Properties predicted by machine learning for possibly hypothetical materials

ML-r2SCAN with HSE06 band edges run on orthorhombic Ba₂O₄Si (space group No. 62), silicon-site vanadium (remark: further charges may be stable) finished: transition level above valence band (+1/0) = 3.8 eV
ML-r2SCAN+rVV10 run on orthorhombic Ag₂BaSnSe₄(001) on orthorhombic Ba₃P₄(110) (remark: this method failed a lab check) finished: work of separation = 0.7 J/m²
ML-r2SCAN+rVV10 run on R-3m LaCuO2(01-12) on C2/m AlNbO4(110) (remark: this method failed a lab check) finished: work of separation = 1.2 J/m²
ML-r2SCAN run on InP(001)–VCoSi interface finished: interface energy = 1.3 J/m²
ML-r2SCAN+rVV10 run on (010)-oriented orthorhombic Ag₂FeS₄Sn surface (space group No. 31), from the bulk band edges finished: ionization potential = 5.3 eV
ML-r2SCAN run on Bi15Sc16NbO48 (space group P1) finished: bulk modulus = 90 GPa
ML-r2SCAN+rVV10 run on BaGa2Si4O12 (space group P42/mcm), (102) surface finished: ionization potential = 6.6 eV
an ML model of a dielectric-dependent hybrid + SOC run on junction between PbTiO₃ and LaAl₀.₂₅Sc₀.₇₅O₃, strained to BiScO₃ (001) (remark: this method failed a lab check) finished: hole barrier from the first layer into the second = 1.1 eV